Predictions of a model fitted to DFT for possibly hypothetical materials (not calculations)

Compound	Space group	Functional	Remark	μ_0M [T]
Nd2GeVO6	P2_1/c, no. 14	ML-r2SCAN	4f moments left out	0.000
GdNb(BO3)2	R-3, no. 148	ML-r2SCAN	-	0.583